Properties predicted by machine learning for known or invented materials (not calculations)

Crystal	Space group	Method	Estimated Eg [eV]
Si18H17ISe4	P2_1/c	ML-r²SCAN+rVV10	2.40